Estimates, from a fitted model

# ML-estimated refractive index; ML-estimated Young's modulus [GPa]; ML-estimated characteristic Debye temperature [K]
RbCd0.1Mn0.9Cl3 = 1.68 32 224
H10K2MgO13S2 = 1.47 36 378
Nd4ScSbS9 = 2.89 80 287
BeGaZrO4(OK) = 1.83 150 512
Br4CuH4O2Rb2 = 1.71 19 166
Li2MoH4O6 = 1.62 37 354
RbCr(GeO3)2 (C2/c) = 1.83 120 435
Eu0.8Sr0.2O = 2.04 140 348